Surrogate-model predictions

With ML-HSE06, we obtain for As on the N sublattice and the O interstitial on neighbouring sites in wurtzite GaN (P63mc) a charge-conserving binding energy for As_N(0) + O_i(0) → As_N–O_i(0) of 0.08 eV.
Calculations on Li on Al's site next to interstitial N in 2H-AlN with ML-estimated HSE06 yield a binding energy in the neutral charge state of 3.68 eV.
Calculations on the N_i-N_i complex in wurtzite ZnO with ML-estimated HSE06 yield an association energy for N_i(0) + N_i(0) → N_i–N_i(0) of 1.82 eV.
Calculations on the Ag_In-Zr_In pair in zinc-blende InP with ML-HSE06 yield a binding energy at E_F = mid-gap of 0.62 eV.
With ML-predicted HSE06, we obtain for Cu at an interstitial site directly beside the Ti_Al substitutional defect in α-Al2O3 (R-3c) a binding energy (positive if they attract) (Ti_Al(+1) + Cu_i(+3) → Ti_Al–Cu_i(+4)) of -1.2 eV.
Calculations on Se replacing an O atom beside a Lu_Hf substitution in polar orthorhombic HfO2 with estimated HSE06 yield a binding energy for Lu_Hf(-1) + Se_O(-1) → Lu_Hf–Se_O(-2) of 0.05 eV.
Calculations on the Mo_Zr-N_i pair in m-ZrO2 with ML-HSE06 yield a binding energy for Mo_Zr(-1) + N_i(-2) → Mo_Zr–N_i(-3) of 0.03 eV.
Calculations on interstitial F next to interstitial Mn in zinc-blende SiGe (an ordered alloy) with ML-HSE06 yield a reaction energy gain for F_i(-1) + Mn_i(+2) → F_i–Mn_i(+1) of 1.03 eV.
With estimated HSE06, we obtain for the hafnium vacancy next to a missing silicon atom in HfSiO4 (I41/amd) a binding energy for v_Hf(-4) + v_Si(-4) → v_Hf–v_Si(-8) of -2.71 eV.
Calculations on the Y_Ga-N_i complex in ZB GaAs with ML-estimated HSE06 yield a binding energy, neutral complex from neutral partners of 0.35 eV.
With ML-predicted HSE06, we obtain for a nearest-neighbor pair of oxygen replacing a carbon atom and fluorine on the carbon site in 4H-SiC a binding energy of the pair in charge state +3 of -0.1 eV.
Calculations on the nearest-neighbour configuration of a single Mg atom replacing C and Ga at a site normally held by C in diamond with ML-HSE06 yield a binding energy when E_F lies at the conduction band's bottom of -1.68 eV.